Estimates for ideal, clean interfaces

{"compound": "tetragonal CaO2(001) covered by cubic Nb(110)", "method": "surrogate r2SCAN+rVV10", "remark": "this method failed a lab check: work of separation", "W_sep [J m⁻²]": 8.3}
{"compound": "P42/mnm GeO2(110) on R-3m CuFeO2(01-12)", "method": "surrogate r2SCAN+rVV10", "W_sep [J m⁻²]": 2.1}